Estimates, from a fitted model

# ML-estimated band gap E_g [eV]; ML-estimated bulk modulus [gigapascals]; ML-estimated thermal conductivity k [W/mK]; ML-estimated Debye θ [K]
Rb2BaBr3Cl = 6.6 17.8 0.73 153
Zn0.85S0.9Ga0.1P0.15 = 2.8 71 3.12 340
CsHoTe2 = 2.4 29.4 1.22 164
KTa0.74Nb0.26O3 = 3.3 159 5.9 481
CaY3H3Se4 = 2.0 66 2.16 314
AgInTe1.04Se0.96 = 1.0 39.3 0.91 159
Rb10Zn2.8Cd1.2Ge4S17 = 3.2 23.8 0.78 201
K2Ge2O5 (potassium digermanate) [#37] = 5.1 45.8 2.72 341